ML-DFT-r2SCAN predicts that TcMn3Ta4 (R-3m) has a bulk modulus B0 of 258 GPa.
ML-DFT-r2SCAN predicts that Cd2Zn3ScGa4As5S5 (Pmm2) has a bulk modulus B0 of 69 GPa.
ML-r2SCAN+rVV10 predicts that H2WOF3 (P21/c) has a bulk modulus B0 of 30.2 GPa.
ML-DFT-PBEsol predicts that Au8W48Rh7Ni (Pm-3) has a bulk modulus B0 of 305 GPa.
ML-DFT-r2SCAN gives Mo3CuBaS8 (Ima2) a bulk modulus B0 of 48.1 GPa.
ML-DFT-r2SCAN gives GaIn4Mg2 (P1) a bulk modulus B0 of 44.8 GPa.
ML-r2SCAN+U predicts that In2Fe3O6 (P-1) has a bulk modulus B0 of 153 GPa.
ML-r2SCAN+rVV10 gives Al3Ge10P3 (Pmm2) a bulk modulus B0 of 80 GPa.
ML-DFT-r2SCAN predicts that Pd5BiSe (P4/mmm) has a bulk modulus B0 of 130 GPa.
ML-DFT-r2SCAN predicts that RaGdCuS3 (Cmm2) has a bulk modulus B0 of 57 GPa.
ML-DFT-r2SCAN gives Al24MnV7 (C2/m) a bulk modulus B0 of 119 GPa.
ML-DFT-r2SCAN gives AlMgSiS4 (Pm) a bulk modulus B0 of 33.4 GPa.